Surrogate-model predictions

MgO (space group Fm-3m), Te migration by the vacancy mechanism, rock-salt, on O's site, paired with a vacancy of O, charge -2 / ML-predicted r2SCAN meta-GGA / migration barrier: 5.31 eV
tetragonal SrTiO₃ (space group No. 140), migration of the F_O–Va_O pair, 3+ charge state / surrogate r2SCAN meta-GGA / migration barrier: 0.78 eV
diamond-cubic C (space group No. 227), titanium hopping between interstitial positions, 1+ charge state / estimated HSE06 hybrid DFT / migration barrier: 1.85 eV
ZnTe, migration of the Si_Zn–Va_Zn pair, neutral charge state / estimated r2SCAN meta-GGA / migration barrier: 1.88 eV